Machine-learning estimates, not calculations

According to surrogate HSE06, the Cl_i-H_i complex in 4H-SiC (remark: shallow levels aren't counted) has a thermodynamic +2/0 level above the valence band of 1.17 eV. According to ML-predicted HSE06, carbon at an oxygen site next to a beryllium interstitial in monoclinic HfO2 (space group P21/c) has a binding energy, neutral complex from neutral partners of 5.33 eV. According to ML-predicted r2SCAN, the Mn_Ga-V_Ga pair, q = -2 in Ga2O3 (β-phase) has a migration enthalpy of 2.45 eV. According to ML-HSE06, the nearest-neighbour configuration of a single Cr interstitial and an extra K atom between lattice sites in α-quartz SiO2 (space group P3221) (remark: shallow levels aren't counted) has a E(0/-1) − E_VBM of 6.81 eV. At the surrogate r2SCAN level, Te_O + V_O complex in the +2 charge state in ZrO2 (space group P21/c) (monoclinic) shows a kinetic barrier to long-range diffusion of 2.68 eV. According to surrogate HSE06, a nearest-neighbor pair of Li on the Al site and substitutional C on the Al sublattice in α-Al2O3 has a stabilization energy of the pair in C_Al(0) + Li_Al(-2) → C_Al–Li_Al(-2) of 0.59 eV. According to ML-estimated HSE06, Cd on Al's site next to Ga on La's site in rhombohedral LaAlO3 has a binding energy (attraction positive) for Cd_Al(-1) + Ga_La(0) → Cd_Al–Ga_La(-1) of 0.4 eV. According to surrogate HSE06, a vacancy of Y next to interstitial Li in cubic Y2O3 (space group Ia-3) has a reaction energy gain for v_Y(-3) + Li_i(+1) → v_Y–Li_i(-2) of 2.41 eV. At the ML-estimated HSE level, a complex of an Y-for-Al substitution and vanadium at an interstitial site in AlN shows an E<sub>b</sub> for Y<sub>Al</sub><sup>0</sup> + vanadium<sub>i</sub><sup>+2</sup> ⇌ (Y<sub>Al</sub>-vanadium<sub>i</sub>)<sup>+2</sup> (> 0 is attractive) of 0.35 eV. According to surrogate HSE06, Re occupying one Si site paired with an interstitial Fe atom at nearest-neighbour distance in HfSiO4 (space group I41/amd) (remark: shallow levels aren't counted) has a (+4/+3) level measured from the valence band maximum of 1.76 eV. According to ML-HSE06, a complex of a Mg_In substitution and a C_i interstitial in zinc-blende InP (remark: shallow levels aren't counted) has a 0/-1 thermodynamic level below the CBM of 0.35 eV. According to ML-predicted HSE06, Nb on In's site next to interstitial F in bixbyite In2O3 (space group Ia-3) has a fixed-charge binding energy for Nb_In(+2) + F_i(0) → Nb_In–F_i(+2) of 0.32 eV. At the surrogate HSE06 level, an extra O atom between lattice sites with the Cl_Te substitutional defect as its nearest neighbour in zinc-blende CdTe shows a binding energy of the neutral pair of 0.42 eV. At the estimated HSE06 level, the Ag_Be-Na_Be pair in wurtzite BeO shows a complex binding energy, Ag_Be(0) + Na_Be(-1) → Ag_Be–Na_Be(-1) of 0.46 eV. According to ML-predicted r2SCAN, the +1 state of N_Si bound to a nearest-neighbour Si vacancy in Si (space group Fd-3m) (diamond-cubic) has a long-range migration barrier of 2.81 eV. According to ML-HSE06, Te on the O sublattice paired with the Cl_i defect at nearest-neighbour distance in bixbyite Sc2O3 (remark: shallow levels aren't counted) has a ε(+5/+3) referenced to the valence band edge of 0.68 eV.